Rough figures, taken from calculations and perturbed at random

[approximate hybrid DFT (HSE06)] monoclinic ZrO2, gallium-chlorine pair (Ga(Zr)–Cl(O)): pairing energy for Cl(O)^{-} + Ga(Zr)^{-} -> (Cl(O)-Ga(Zr))^{2-} (energy released on pairing) = 1.74 eV
[approximate hybrid DFT (HSE06)] monoclinic HfO2 (space group P21/c), La on Hf's site next to Sc on Hf's site (remark: the host may rearrange around La_Hf–Sc_Hf(0)): (2-/0) transition level above the valence band = 1.71 eV